Estimated by a model fitted to DFT

Compound; Theory; Remark; Work of separation [J/m^2]
Fe(111) [Im-3m] on top of RbLuSe2(0001) [R-3m]; surrogate r²SCAN+rVV10; this method failed a lab check: work of separation; 0.07
LaH2(111) [Fm-3m] on top of TiSi2(001) [Fddd]; surrogate r²SCAN+rVV10; -; 1.97
TbHg(110) [Pm-3m] on top of VTc(110) [Pm-3m]; surrogate r²SCAN+rVV10; -; 3.26
film of Pt(001) on Zr-terminated Zr2SnC(0001) (211 MAX structure); surrogate r²SCAN+rVV10; this method has passed no lab check, and failed one on pairs that react; 6.18
Pbam Ru5Si3(010) on Fm-3m LiH(100); surrogate r²SCAN+rVV10; this method failed a lab check: work of separation; 1.22
Fd-3m Ca2Ta2O7(100) on Fm-3m MgSe(100); surrogate r²SCAN+rVV10; -; 0.71
V3B4(001) [Immm] on top of HfTe3(001) [P21/m]; surrogate r²SCAN+rVV10; -; 2.23
AlN(10-10) [P63mc] on top of KNdTe2(10-14) [R-3m]; surrogate r²SCAN+rVV10; -; 1.17
TiGe2(010) [Fddd] on top of AlF3(0001) [R-3c]; surrogate r²SCAN+rVV10; this method failed a lab check: work of separation; 0.76
Mg(10-10) [P63/mmc] on top of SrMoO4(001) [I41/a]; surrogate r²SCAN+rVV10; this method failed a lab check: work of separation; 0.61
TiRe(100) [Pm-3m] on top of In2Si2O7(010) [C2/m]; surrogate r²SCAN+rVV10; this method failed a lab check: work of separation; 3.1
Ir(001) on GeO2(101) (rutile structure); surrogate r²SCAN+rVV10; this method failed a lab check: a work of adhesion's change between two substrates; 2.07
Ta3B2(100) [P4/mbm] on top of Ag(110) [Fm-3m]; surrogate r²SCAN+rVV10; -; 2.63
IrO2(100) [P42/mnm] on top of BaHBr(001) [P4/nmm]; surrogate r²SCAN+rVV10; this method failed a lab check: work of separation; 1.26
WTe2(001) [Pmn21] on top of Y4C5(100) [Pbam]; surrogate r²SCAN+rVV10; -; 1.05
TiAlN2(001) [P4/mmm] [rock salt (100)] on top of MoB2(10-11) [R-3m]; surrogate r²SCAN+rVV10; -; 3.19
CaMg2As2(0001) [P-3m1] on top of CaO2H2(0001) [P-3m1]; surrogate r²SCAN+rVV10; -; 0.7
PdAs2(100) [Pa-3] on top of LaCuOSe(102) [P4/nmm]; surrogate r²SCAN+rVV10; this method failed a lab check: work of separation; 0.85
film of Zr(0001) on WO3(−101) (monoclinic tungsten trioxide structure); surrogate r²SCAN+rVV10; this method failed a lab check: a work of adhesion's change between two substrates; 2.59
P4/mmm CoPt(100) on Fm-3m ScSe(100); surrogate r²SCAN+rVV10; -; 2.56
Zr2Si(211) [I4/mcm] on top of LaOF(101) [P4/nmm]; surrogate r²SCAN+rVV10; this method failed a lab check: work of separation; 1.42
InTe(110) [Fm-3m] on top of Si3Ge(112) [P-4m2] [diamond structure (110)]; surrogate r²SCAN+rVV10; this method failed a lab check: work of separation; 1.39
GaP(110) [F-43m] on top of CuAlS2(110) [I-42d]; surrogate r²SCAN+rVV10; -; 1.65
P4/mmm TaRu(110) on F-43m InSb(100); surrogate r²SCAN+rVV10; this method failed a lab check: work of separation; 2.49